Estimates for ideal, clean interfaces

Task: estimate the ML-r²SCAN+rVV10 result for a film of orthorhombic HfSi(001) on cubic Ba3SnO(111).
Answer: work of separation (WoS) 1.94 J/m²

Task: estimate the ML-r²SCAN+rVV10 result for F-43m ScPdSb(100) on Pm-3m BaSnO3(100).
Answer: work of separation (WoS) 1.72 J/m²

Q: What does ML-r²SCAN+rVV10 give for Fe(110)/YTaO4(−111) (remark: this method failed a lab check: a work of adhesion's change between two substrates)?
A: The interfacial cleavage energy is 1.41 J/m².

Task: estimate the ML-r²SCAN+rVV10 result for a film of monoclinic TaSb2(001) on rutile-type RuO2(100).
Answer: work of separation (WoS) 3.76 J/m²

Q: What does ML-r²SCAN+rVV10 give for a film of rhombohedral Ti8C5(0001) on t-ZrO2(101) (remark: this method failed a lab check: work of separation)?
A: The work of separation (WoS) is 3.09 J/m².

Task: estimate the ML-r²SCAN+rVV10 result for P63/mmc Ru(10-11) on Fm-3m Co2FeAl(111).
Answer: work of separation (WoS) 4.9 J/m²

Task: estimate the ML-r²SCAN+rVV10 result for a film of tetragonal NbAs(001) on cubic KBr(100) (remark: this method failed a lab check: work of separation).
Answer: work of separation (WoS) 0.61 J/m²

Q: What does ML-r²SCAN+rVV10 give for a film of orthorhombic Ba2ZnSb2(110) on tetragonal MgF2(110)?
A: The work of separation (WoS) is 0.55 J/m².

Q: What does ML-r²SCAN+rVV10 give for P63mc ZnO(10-10) on Pmn21 Ag3AsS4(110)?
A: The work of separation (WoS) is 0.68 J/m².

Q: What does ML-r²SCAN+rVV10 give for a film of orthorhombic LaOS(110) on MoSi2-type OsAl2(101)?
A: The work of separation (WoS) is 2.14 J/m².

Task: estimate the ML-r²SCAN+rVV10 result for Mo(110)/RuO2(110) (remark: this method has passed no lab check, and failed one on pairs that react).
Answer: interfacial cleavage energy 4 J/m²

Q: What does ML-r²SCAN+rVV10 give for a film of B2 TmTl(111) on trigonal ZrTe2(0001)?
A: The work of separation (WoS) is 1.35 J/m².

Task: estimate the ML-r²SCAN+rVV10 result for a film of cubic SrO(100) on orthorhombic BaCO3(101).
Answer: work of separation (WoS) 0.51 J/m²

Task: estimate the ML-r²SCAN+rVV10 result for a film of face-centered cubic Al(100) on CsCl-type TiRe(100).
Answer: work of separation (WoS) 5.12 J/m²

Q: What does ML-r²SCAN+rVV10 give for a film of rhombohedral HgIn(11-20) on face-centered cubic Pt(111)?
A: The work of separation (WoS) is 2.62 J/m².

Task: estimate the ML-r²SCAN+rVV10 result for Pm-3m Ti3InN(110) on P4/mbm Nb3Si2(110).
Answer: work of separation (WoS) 4.3 J/m²